The numbers that follow are not calculations or measurements: all are machine-learned estimates of what the specified method would give. Some random noise has been added.

Within ML-r2SCAN, the interface segregation energy (lowest-energy interface site minus semiconductor bulk site) for the Zr interstitial at the plane of contact between ScSi and Si(111) (remark: an idealized interface) comes to about -1.6 eV.
What does ML-r2SCAN give for the segregation energy (best interface site versus semiconductor bulk, negative values favour pile-up) of a substitutional Sb atom placed at the Lu (hcp)-on-Si(001) interface (remark: an idealized interface)? -0.8 eV.
The work of adhesion (energy per area to part the interface into relaxed surfaces, leaving the impurity where the energy is lower) that ML-r2SCAN+rVV10 assigns to the Re(0001)/SnO2(101) (rutile structure) interface with 10.1 N atoms per square nanometre (remark: this method failed a lab check: a work of adhesion's change between two substrates) is 0.9 J/m^2.
The segregation energy per dopant atom that ML-r2SCAN assigns to the Sn-on-Si substitution in the interfacial region of Al/SiGe(001) (remark: an idealized interface) is -0.2 eV.
The ML-HSE06 functional places the E_bind for neutral defects (positive = bound) for a complex of substitutional Se and substitutional C in diamond-cubic Ge at 0.4 eV.
The ML-r2SCAN functional places the bulk-to-interface transfer energy (dopant energy at the best interface site minus that in the semiconductor) for the N-on-Ge substitution located at the Ge(110)/ZrVSi boundary (remark: an idealized interface) at -4.4 eV.
This section concerns the interface between Pd(001) and ZnO(10-10) (wurtzite structure) containing Cl at a coverage of 1/4 ML (remark: not checked against measurements), whose film-substrate work of separation (including relaxation, with the impurity remaining on the surface where it is more stable) in ML-r2SCAN is about 0.2 J/m^2.
ML-r2SCAN puts the segregation energy for an interstitial Ag atom at the interface that Ge(110) forms with WSi2 (MoSi2 type) (remark: an idealized interface) at -2.0 eV.
For reference, the ML-HSE06 interstitial trapping energy for Ta at an interstitial site bound to a vacancy decorated with one B on adjacent substitutional sites in silicon-I (remark: all defects neutral) is 4.1 eV.
The binding energy for neutral defects (positive = bound) that ML-HSE06 assigns to a pair made of a Cu-on-Si substitution and a Cd-on-Si substitution in zinc-blende SiGe (ordered alloy phase) is about 0.54 eV.
The work of separation (relaxed separated slabs minus the joined interface, per unit area, with the impurity on its preferred side) obtained with ML-r2SCAN for an interface holding 9.5e14 atoms/cm² of H between Sn(100) and HfO2(001) (baddeleyite structure) (remark: not checked against measurements) is 0.16 J/m^2.
As for Ba on Ga's site next to N on P's site in zinc-blende GaP (F-43m), the Eb (neutral defects, > 0 is attractive) with ML-HSE06 comes out at 1.25 eV.
The ML-r2SCAN result for the relaxed work of adhesion of the TiN(001)/WC-terminated W2C(110) (ζ-Fe2N structure) interface after the addition of 1/3 ML of B (remark: not checked against measurements) is 1.6 J/m^2.
